Learned estimates of DFT results for real and hypothetical materials (not first-principles results).

Q: What does ML-DFT (r2SCAN) give for Ga$_{2}$CrV$_{2}$ (C2/m)?
A: The plasma energy ħω_p is 2.00 eV.

Q: What does ML-DFT (r2SCAN) give for PtPd$_{5}$La$_{7}$Ca (Pc)?
A: The plasma energy ħω_p is 2.57 eV.

Task: estimate the ML-DFT (r2SCAN) result for AlRhBaGe$_{2}$ (I-4m2).
Answer: plasma energy ħω_p 3.56 eV

Task: estimate the ML-DFT (r2SCAN) result for Al$_{2}$V (C2/m).
Answer: plasma energy ħω_p 2.57 eV

Task: estimate the ML-DFT (r2SCAN) result for Al$_{3}$GaIr$_{2}$Ca$_{2}$ (Cm).
Answer: plasma energy ħω_p 4.42 eV

Task: estimate the ML-DFT (r2SCAN) result for Ca6La3Al6Zn4Ga3Ir2 (Cmcm).
Answer: plasma energy ħω_p 2.06 eV

Q: What does ML-r2SCAN+rVV10 give for CeAsSe (Pnma)?
A: The plasma energy ħω_p is 0.84 eV.

Q: What does ML-DFT (r2SCAN) give for BaSrNi2P2 (P-3m1)?
A: The plasma energy ħω_p is 4.23 eV.

Task: estimate the ML-DFT (r2SCAN) result for AlAu$_{6}$Y$_{12}$ (Im-3).
Answer: plasma energy ħω_p 1.58 eV

Q: What does ML-DFT (r2SCAN) give for ordered Ba$_{0.2}$Ca$_{0.8}$Ag (P4/mmm)?
A: The plasma energy ħω_p is 4.88 eV.

Q: What does ML-DFT (r2SCAN) give for AlGa$_{2}$PdSc$_{3}$Si$_{2}$ (Amm2)?
A: The plasma energy ħω_p is 3.10 eV.

Task: estimate the ML-DFT (r2SCAN) result for Zn$_{12}$Y$_{10}$Sr$_{5}$Ge$_{12}$ (Cmmm).
Answer: plasma energy ħω_p 1.98 eV

Task: estimate the ML-DFT (r2SCAN) result for Zr3GaRu4 (P4/mmm).
Answer: plasma energy ħω_p 4.47 eV

Task: estimate the ML-DFT (r2SCAN) result for Mn$_{4}$CrC$_{3}$ (Cmcm).
Answer: plasma energy ħω_p 2.57 eV

Task: estimate the ML-DFT (r2SCAN) result for Fe3Se8 (R-3).
Answer: plasma energy ħω_p 1.44 eV

Q: What does ML-DFT (r2SCAN) give for Au$_{3}$Zr$_{8}$N$_{7}$O$_{6}$ (P-3m1)?
A: The ħω_p (r²SCAN) is 3.00 eV.